Estimated by a model fitted to DFT

Q: What does surrogate HSE06 give for the C_Hf-Na_i pair in monoclinic HfO2?
A: The binding energy with pair and constituents neutral is 2.74 eV.

Task: estimate the ML-HSE06 result for W at a site normally held by Ga next to N occupying one As site in In0.5Ga0.5As, with In and Ga in alternate (001) planes (the real alloy is mostly random).
Answer: complex binding energy for total charge 0 0.28 eV